Estimates for ideal, clean interfaces

Compound, Theory, Remark, Work of separation [J/m²]
P4/mbm Nb3B2(100) on Fm-3m GeTe(110), ML-predicted r2SCAN+rVV10, this method failed a lab check: work of separation, 3.3
Fm-3m KI(100)/P21/m TiS3(001), ML-predicted r2SCAN+rVV10, -, 0.24
P4mm BaTiO3(110) on Fm-3m Rb2PtCl6(110), ML-predicted r2SCAN+rVV10, -, 0.32
P-6m2 TaN(10-10)/Pm-3m RuAl(100), ML-predicted r2SCAN+rVV10, -, 4.68
I41/amd Sn(110)/R-3m SrCN2(11-20), ML-predicted r2SCAN+rVV10, this method failed a lab check: work of separation, 0.52
P21/m Bi2In4S9(100)/P-3m1 SrZn2P2(10-11), ML-predicted r2SCAN+rVV10, -, 0.44
Fm-3m Ir(110)/F-43m GaP(111)A, ML-predicted r2SCAN+rVV10, this method failed a lab check: work of separation, 3.34
Pm-3m ZrRh3(100)/P63/mmc VP(10-10), ML-predicted r2SCAN+rVV10, -, 4.33
Cmcm NiB(111)/Pnma SrGd2O4(100), ML-predicted r2SCAN+rVV10, this method failed a lab check: work of separation, 0.61
Fm-3m SrSe(100) on Pnma Sr2Ge(100), ML-predicted r2SCAN+rVV10, -, 0.66
I41/amd Sn(110) on P-31c Ti3O(10-11), ML-predicted r2SCAN+rVV10, -, 3.16
Pm-3m TbZn(100)/P63/mmc AlTi4N3(0001), ML-predicted r2SCAN+rVV10, -, 3.65
I4/mcm Ta5Si3(101)/I4/mcm Nb5Ge3(101), ML-predicted r2SCAN+rVV10, -, 5.48
Im-3m Fe(110)/F-43m ErNiSb(110), ML-predicted r2SCAN+rVV10, this method failed a lab check: work of separation, 2.93
P63/mmc Dy(10-10)/P6/mmm YSi2(11-20), ML-predicted r2SCAN+rVV10, -, 2.27
Cmcm Y3Ge4(001) on R-3c IrF3(01-12), ML-predicted r2SCAN+rVV10, this method failed a lab check: work of separation, 2.48
P42/mnm CrO2(101) on Fd-3m YNi2(111), ML-predicted r2SCAN+rVV10, -, 4.27
Im-3m Nb(100) on Fm-3m Pt(111), ML-predicted r2SCAN+rVV10, -, 5.31
P4/nmm HfSiS(001)/Fdd2 Y3Ge5(011), ML-predicted r2SCAN+rVV10, -, 0.8
Cmc21 WP2(111)/Pm-3m TiRu(111), ML-predicted r2SCAN+rVV10, -, 4.05
P-3m1 Sb2Te(0001)/Cmcm HfGe2(001), ML-predicted r2SCAN+rVV10, -, 0.74
TaB(101) (CrB structure) with an Os(0001) overlayer, ML-predicted r2SCAN+rVV10, "this method has passed no lab check, and failed one on pairs that react", 5.21
I4/mmm TiAl3(101)/I4/m Nb5Se4(100), ML-predicted r2SCAN+rVV10, -, 1.27
Ta-terminated TaB2(0001) (aluminium diboride structure) with a Pt3Sn(111) overlayer, ML-predicted r2SCAN+rVV10, "this method has passed no lab check, and failed one on pairs that react", 4.72
Al2O3(100) (β-gallia structure) with a NiAl(110) overlayer, ML-predicted r2SCAN+rVV10, this method failed a lab check: a work of adhesion's change between two substrates, 0.55
P3121 AlAsO4(01-12)/P42/mnm ZnSb2O6(101), ML-predicted r2SCAN+rVV10, -, 1.51
R32 Ni3S2(10-11)/P63/mmc Hf3Al3C5(0001), ML-predicted r2SCAN+rVV10, -, 2.49
P-3m1 Ge2Sb2Te5(0001)/F-43m ZnS(111)A, ML-predicted r2SCAN+rVV10, -, 0.27
P63/mmc Ru(0001)/I4/mmm In(110), ML-predicted r2SCAN+rVV10, -, 2.89
I4/mcm Fe2B(001)/I-42d SiO2(100), ML-predicted r2SCAN+rVV10, this method failed a lab check: work of separation, 2.15
Cmcm CrB(010)/Fm-3m NiO(100), ML-predicted r2SCAN+rVV10, this method failed a lab check: work of separation, 3.57
Fm-3m Cu(111) on Pm-3m TmMg(110), ML-predicted r2SCAN+rVV10, -, 2.97